Machine-learning estimates for real and hypothetical materials:

[ML-r²SCAN + spin-orbit coupling] SrCdSn4Cl12 (P-1): valence spin splitting coefficient α = 0.000 eV Å
[ML-r²SCAN + spin-orbit coupling] ordered Ge0.5Si0.5Se2 (Pmna): valence spin splitting coefficient α = 0.000 eV Å
[ML-r²SCAN + spin-orbit coupling] InGaAs3S7 (P-1): valence spin splitting coefficient α = 0.000 eV Å
[ML-r²SCAN + spin-orbit coupling] Sm2YAu3Sb4 (Cc): valence spin splitting coefficient α = 0.380 eV Å
[ML-r²SCAN + spin-orbit coupling] Tl3VS4 (thallium vanadium sulfide) (I-43m): valence spin splitting coefficient α = 0.122 eV Å
[ML-r²SCAN + spin-orbit coupling] NaBaAlWO6 (P1): valence spin splitting coefficient α = 0.081 eV Å
[ML-r²SCAN + spin-orbit coupling] LiAg2SbS4 (C2/c): valence spin splitting coefficient α = 0.000 eV Å
[ML-r²SCAN + spin-orbit coupling] H3AlO3 (P-1): valence spin splitting coefficient α = 0.000 eV Å
[ML-r²SCAN + spin-orbit coupling] Li3LaSe3 (Cmme): valence spin splitting coefficient α = 0.000 eV Å
[ML-r²SCAN + spin-orbit coupling] Be20H20YN2O8 (P-1): valence spin splitting coefficient α = 0.000 eV Å
[ML-r²SCAN + spin-orbit coupling] SrAu2O4 (Pnma): valence spin splitting coefficient α = 0.000 eV Å
[ML-r²SCAN + spin-orbit coupling] Ba3Ga4O9 (P-1): valence spin splitting coefficient α = 0.000 eV Å